Machine-learning estimates, not calculations

Fm-3m Na2Te(111) on F-43m GaN(110) by estimated r2SCAN+rVV10 => separation work 0.9 J/m²
film of SrRuO3(100) on VRh3(100) by estimated r2SCAN+rVV10 => separation work 3.36 J/m²